Estimates, from a fitted model

Columns: ML-estimated bulk modulus [GPa]; ML-estimated Debye characteristic temperature [K]
Mg₀.₉₁₀₈Ni₀.₀₀₉₂Ga₂O₄, 188 620
B₀.₈₄C₀.₁₆N₀.₆₇, 318 1600
MgSm₂O₄, 139 460
TmBr₃, 17.3 140
Yb₂Fe₃N₇, 143 400
Sm₂Ge₂O₇, 139 440
Ta₂NiSe₆, 45.1 190
Mn₄Cd₃O₁₂, 170 430